BaSnSb$_2$S$_6$ (space group No. 14) / ML-HSE06 / estimated band-gap energy: 1.81 eV
La$_6$MoO$_{12}$ (space group No. 148), substitutional Zr impurity at the La site (Zr$_\text{La}$) / ML-HSE06 (remark: further charges may be stable) / (+/0) thermodynamic transition level above the valence band edge: 2.74 eV
In$_{0.625}$Al$_{0.375}$P/Al$_{0.5625}$Ga$_{0.4375}$As heterojunction grown on ZnSe(001) / ML-HSE06+SOC (remark: this method failed a lab check) / CBO (Al$_{0.5625}$Ga$_{0.4375}$As relative to In$_{0.625}$Al$_{0.375}$P): 0.09 eV
AlN (space group No. 186), substitutional P impurity at the N site (P$_\text{N}$) / ML-r2SCAN with HSE06 band edges (remark: further charges may be stable) / (+/0) thermodynamic transition level above the valence band edge: 1.03 eV
GaAs$_{0.375}$Sb$_{0.625}$/In$_{0.375}$Al$_{0.625}$As heterojunction grown on InP(001) / ML-HSE06+SOC (remark: this method failed a lab check) / VBO (GaAs$_{0.375}$Sb$_{0.625}$ relative to In$_{0.375}$Al$_{0.625}$As): 0.82 eV
ScCu deposited on Si (100), with interfacial Li / ML-r2SCAN / interfacial energy: -0.46 J/m²
AgCrO$_3$F (space group No. 11) / ML-r2SCAN / average electron effective mass: 4.1 m_0
Al-doped HfO$_2$ glass (16 cation % Al) / ML-r2SCAN (remark: a learned potential made the glass) / ε$_s$: 17.7
Ca$_7$B$_2$S$_{10}$ (space group No. 1), neutral S vacancy defect (Vac$_\text{S}$), sulfur chemical potential at its upper limit / ML-r2SCAN / formation energy E$_f$: 3.63 eV
Fe$_8$O$_9$ (space group No. 2), (O_Fe + Fe_O) defect complex, charge: 0 / ML-r2SCAN+U / defect formation energy E$_{form}$ of a closely spaced antisite pair: 3.88 eV
a-Ge$_{0.5}$Nb$_{0.5}$O$_{1.37}$N$_{0.59}$/GaN gate stack / ML-r2SCAN with hybrid band edges (remark: a learned potential made the glass; this method failed a lab check) / conduction band discontinuity (Ge$_{0.5}$Nb$_{0.5}$O$_{1.37}$N$_{0.59}$ relative to GaN): 0.58 eV
amorphous Ti49Si31Y20 oxynitride with 20% N / ML-r2SCAN+rVV10 (remark: a learned potential made the glass) / gravimetric density: 3.88 g/cc
Pb$_2$MgSi$_2$O$_7$ (space group No. 15) / ML-r2SCAN / low-frequency dielectric constant: 18.1
K2CuMnF6 (space group P21) / ML-r2SCAN+U / average electron effective mass: 3.1 m_0
F$_5$Ag$_2$ (space group No. 15), (110) facet / ML-r2SCAN / E$_{surf}$: 0.32 J/m²
NbN (001) with a Pt (111) overlayer / ML-r2SCAN+rVV10 (remark: this method failed a lab check) / interfacial work of separation: 3.39 J/m²
a-Al$_2$O$_3$/crystalline Cr$_3$Hf interface, with 7 O/nm² at the interface / ML-r2SCAN (remark: a learned potential made the glass) / unrelaxed interfacial separation energy per unit area: 2.55 J/m²
Cu4Si3TeSeS5 (space group P1), (1-10) surface / ML-r2SCAN+rVV10 / E$_{surf}$: 0.57 J/m²
GaAs$_{0.4375}$P$_{0.5625}$/In$_{0.5625}$Al$_{0.4375}$P heterojunction grown on GaAs(001) / ML-HSE06+SOC (remark: this method failed a lab check) / VBO (GaAs$_{0.4375}$P$_{0.5625}$ relative to In$_{0.5625}$Al$_{0.4375}$P): 0.53 eV
BaMg$_2$Ga$_3$ (space group No. 63) / ML-r2SCAN / bare plasma frequency ω$_{pl}$: 3.33 eV
Ba$_2$HfTiO$_6$ (space group No. 99), substitutional Cl impurity at the O site (Cl$_\text{O}$) / ML-HSE06 (remark: further charges may be stable) / (+/0) thermodynamic transition level above the valence band edge: 3.53 eV
Ag$_3$Ca (space group No. 139) / ML-r2SCAN / bulk modulus B$_0$: 64 GPa
PtO(PO$_4$) (space group No. 15), neutral O vacancy defect (Vac$_\text{O}$), oxygen chemical potential at its upper limit / ML-r2SCAN / formation energy E$_f$: 1.19 eV
CdI2-type PdTe$_2$ (0001)/trigonal Pd$_3$P$_2$S$_8$ (0001) / ML-r2SCAN+rVV10 with HSE06 band edges (remark: this method failed a lab check) / Schottky barrier height for electrons: 0.52 eV